# Machine-learning estimates

Within ML-r²SCAN, CsCu(NO4)2 (space group P-1) is found to have a r2SCAN gap without SOC of 1.2 eV. A (001) slab of MoO₃ (molybdenum trioxide) (space group P2₁2₁2₁) was studied in ML-r²SCAN, where its directionally averaged tensile surface stress equals 0.7 N/m. Sc7V8TcO32 (space group C2) was studied in ML-r²SCAN, where its Young modulus equals 144 GPa. Nb₂MnSi₂ (space group Immm) was studied in ML-r²SCAN, where its mean-field transition temperature T_MF equals 721 K.